Estimates for ideal, clean interfaces

the Hf3Si2(100) (P4/mbm)/Mo2N(100) (I4_1/amd) interface was studied in ML-r2SCAN+rVV10, where its work of separation equals 3.4 J/m².
the Bi12GeO20(110) (I23)/ScAlO3(100) (Pnma) interface was studied in ML-r2SCAN+rVV10, where its work of separation equals 1.17 J/m².
Within ML-r2SCAN+rVV10, the NdCd(110) (Pm-3m)/InS(010) (Pnnm) interface (remark: this method failed a lab check: work of separation) is found to have a work of separation of 1.97 J/m².
Within ML-r2SCAN+rVV10, Pnma SrZnO2(001) on Pnma Ca3AsN(110) is found to have a work of separation of 1.06 J/m².
the La2O3(0001)–NiAl(110) interface was studied in ML-r2SCAN+rVV10 (remark: this method failed a lab check: a work of adhesion's change between two substrates), where its work of separation equals 1.07 J/m².
Within ML-r2SCAN+rVV10, the HfB2(10-11) (P6/mmm)/Pt3Si(10-1) (C2/m) interface is found to have a work of separation of 3.73 J/m².
Within ML-r2SCAN+rVV10, the InTe(110) (Fm-3m)/TiN(100) (Fm-3m) interface is found to have a work of separation of 0.89 J/m².
Within ML-r2SCAN+rVV10, Zr(0001) on Ni2Si(100) (Co2Si structure) (remark: this method has passed no lab check, and failed one on pairs that react) is found to have a work of separation of 4.21 J/m².
Within ML-r2SCAN+rVV10, the NbAu2(11-20) (P6/mmm)/ErMg(100) (Pm-3m) interface is found to have a work of separation of 3.38 J/m².
the YB4(001) (P4/mbm)/SrO(100) (Fm-3m) interface was studied in ML-r2SCAN+rVV10 (remark: this method failed a lab check: work of separation), where its work of separation equals 2.73 J/m².
I4/mmm Gd2BiO2(101) on Fm-3m ZrB12(100) was studied in ML-r2SCAN+rVV10, where its work of separation equals 2.01 J/m².
the Mo2C(010) (Pbcn)/LaSn3(110) (Pm-3m) interface was studied in ML-r2SCAN+rVV10, where its work of separation equals 2.75 J/m².